Estimated by a model fitted to DFT

When the chromium–silicon complex (Cr_i–Si_Hf) in HfZrO4 [#7] (ordered alloy phase) is calculated with estimated DFT-HSE06, the binding energy for Si_Hf[0] + Cr_i[−1] → (Si_Hf–Cr_i)[−1] (energy released on pairing) is 1.3 eV.
When C on Si's site next to interstitial vanadium (V, which isn't a vacancy) in Si2N2O [Cmc21] is calculated with ML-estimated DFT-HSE06, the binding energy for neutral pair from neutral constituents (energy released on pairing) is 2.25 eV.
When the cobalt–sulfur complex (Co_i–S_C) in 4H-SiC is calculated with ML-estimated DFT-HSE06, the binding energy for neutral pair from neutral constituents (energy released on pairing) is 0.91 eV.
When interstitial K next to interstitial N in monoclinic HfO2 [P21/c] is calculated with surrogate DFT-HSE06, the binding energy for Fermi level at the host's own trapped hole's level (energy released on pairing) is -0.22 eV.
When the potassium–hafnium complex (K_Ge–Hf_Ge) in Ge is calculated with ML-DFT-HSE06, the binding energy for Hf_Ge[0] + K_Ge[−1] → (Hf_Ge–K_Ge)[−1] (energy released on pairing) is 0.6 eV.
We ran estimated DFT-HSE06 on the cobalt–cobalt complex (Co_i–Co_C) in cubic diamond (C) and found that its binding energy for Co_C[−1] + Co_i[+1] → (Co_C–Co_i)[0] (energy released on pairing) is 2.63 eV.
We ran estimated DFT-HSE06 on the zinc–strontium complex (Zn_Hf–Sr_Si) in zircon-type HfSiO4 and found that its binding energy for Fermi level at the conduction band minimum (energy released on pairing) is -0.86 eV.
When the chromium–tantalum complex (Cr_i–Ta_In) in InGaZnO4 [#10] (ordered alloy phase) is calculated with ML-predicted DFT-HSE06, the binding energy for Ta_In[+2] + Cr_i[+3] → (Ta_In–Cr_i)[+5] (energy released on pairing) is -1.54 eV.